GaAs$_{1-x}$P$_{x}$ (x = 0.75)/AlAs heterojunction, coherently strained to (001)-oriented In$_{0.5}$Ga$_{0.5}$P by ML-HSE06 with spin–orbit coupling (remark: this method failed a lab check) → valence band offset (GaAs$_{0.25}$P$_{0.75}$ relative to AlAs) 0.4 eV
In$_{0.3125}$Ga$_{0.6875}$P$_{0.5625}$Sb$_{0.4375}$/Cd$_{0.5}$Mg$_{0.5}$S$_{0.3125}$Se$_{0.6875}$ heterojunction, coherently strained to (001)-oriented GaAs by ML-HSE06 with spin–orbit coupling (remark: this method failed a lab check) → valence band offset (In$_{0.3125}$Ga$_{0.6875}$P$_{0.5625}$Sb$_{0.4375}$ relative to Cd$_{0.5}$Mg$_{0.5}$S$_{0.3125}$Se$_{0.6875}$) 1.7 eV
MgS/In0.375Al0.625P on GaAs(110) by ML-HSE06 with spin–orbit coupling (remark: this method failed a lab check) → valence band offset (MgS relative to In$_{0.375}$Al$_{0.625}$P) -2.0 eV
In$_{0.125}$Al$_{0.3125}$Ga$_{0.5625}$N/In$_{0.25}$Al$_{0.375}$Ga$_{0.375}$N heterojunction, coherently strained to (0001)-oriented GaN by ML-HSE06 with spin–orbit coupling (remark: this method failed a lab check) → valence band offset (In$_{0.125}$Al$_{0.3125}$Ga$_{0.5625}$N relative to In$_{0.25}$Al$_{0.375}$Ga$_{0.375}$N) -0.1 eV